# A fitted model's guesses (not simulated directly)

When Sb18H22N2O10 [P-1, No. 2] is calculated with ML-r2SCAN+rVV10, the average electron effective mass is 0.91 m_e. When the (211) surface of SrIn2SnAs4 [I-42m] is calculated with ML-r2SCAN, the surface energy γ is 0.50 J/m2. We ran ML-r2SCAN+rVV10 on Na3InCl6 [P-31c, No. 163] (at 300 K) and found that its isotopically pure lattice thermal conductivity is 0.84 W/(m·K). We ran ML-r2SCAN on Sr2AgGaSe4 [P21/m] (remark: without LO-TO splitting) and found that its top zone-centre optical mode is 267 cm⁻¹. When Sr3SbCl3 [C2/m] is calculated with ML-r2SCAN+rVV10, the average electron effective mass is 0.69 m_e. When the (131) surface of Na6HF5 [C2/m, No. 12] is calculated with ML-r2SCAN, the ionization energy is 5.07 eV. We ran ML-r2SCAN on the (001) surface of HfP2Se7 [C2/m, No. 12] (from the bulk band edges) and found that its ionization energy is 5.85 eV. When crystalline Zr3HfN4 on a-SiO2 is calculated with ML-r2SCAN (remark: a learned potential made the glass), the work of adhesion Wad for rigid separation is 1.09 J/m2. When W incorporated on the Nb sublattice (W(Nb)) in Sr4Tb2Nb2Bi2O15 [P-1, No. 2] is calculated with ML-r2SCAN with HSE06 band edges (remark: further charges may be stable; 4f levels left out), the E(0/1-) - E_VBM is 3.35 eV. We ran ML-r2SCAN+D3 on As41Te7Se45S7 glass (remark: a learned potential made the glass) and found that its formation energy is -0.01 eV/atom. When an In0.375Ga0.625As0.6875Sb0.3125/HgCdS (62.5% Hg) heterostructure, pseudomorphic on InP(001) is calculated with ML-HSE06+SOC (remark: this method failed a lab check), the valence band offset Ev(In0.375Ga0.625As0.6875Sb0.3125) − Ev(Hg0.625Cd0.375S) is 1.09 eV. When Mn2Co3Ba [Cmmm] is calculated with ML-r2SCAN, from the Fermi surface, the mean free-carrier plasma frequency ωpl is 3.04 eV. We ran ML-r2SCAN+D4 on the (110) surface of Y8Ge5Te [I-4, No. 82] and found that its work function φ is 3.28 eV. We ran an ML model of a dielectric-dependent hybrid+SOC on β-Al0.5In0.5GaO3/β-In0.25Ga1.75O3 on β-Al0.75Ga1.25O3(001) (remark: this method failed a lab check) and found that its valence band offset Ev(β-Al0.5In0.5GaO3) − Ev(β-In0.25Ga1.75O3) is 0.24 eV. We ran ML-r2SCAN on a neutral N vacancy in ZrTaTi4N4 [C2] (N-rich) and found that its formation energy E_f is 3.63 eV. When a SiGe (87.5% Ge)/SiGe (84.375% Ge) heterostructure, pseudomorphic on Si(001) is calculated with ML-HSE06+SOC (remark: this method failed a lab check), the valence band offset Ev(Si0.125Ge0.875) − Ev(Si0.15625Ge0.84375) is 0.03 eV. We ran ML-r2SCAN+U on the neutral Y vacancy (V(Y)) in YAlO3 [Pnma, No. 62] (Y-rich) and found that its formation energy E_f is 14.32 eV. We ran ML-r2SCAN with HSE06 band edges on a LaRh2/GaAs (100) Schottky contact (remark: this method failed a lab check) and found that its n-type Schottky barrier height is 0.39 eV. When SrCo2O4 [Pnma, No. 62] is calculated with ML-r2SCAN+U, the electronic part of the relative permittivity (εel) is 6.61. When an In0.1875Ga0.8125As0.375P0.625/AlGaP (25% Al) heterostructure, pseudomorphic on GaAs0.75P0.25(001) is calculated with ML-HSE06+SOC (remark: this method failed a lab check), the valence band offset Ev(In0.1875Ga0.8125As0.375P0.625) − Ev(Al0.25Ga0.75P) is 0.25 eV. When Y2O2Se [P6_3/mmc, No. 194] is calculated with ML-DD-RSH-CAM with spin-orbit coupling, the estimated band gap is 3.57 eV. When Ba2Sr2Hf2As5Se [P-4m2] is calculated with ML-r2SCAN+rVV10, the K0 is 53 GPa. When crystalline IrNb on a-HfO2 is calculated with ML-r2SCAN (remark: a learned potential made the glass; this method failed a lab check), the effective work function is 4.19 eV. We ran ML-r2SCAN on Re in Cu at 700 K and found that its segregation free energy at grain boundaries (ΔF_seg) is -0.26 eV.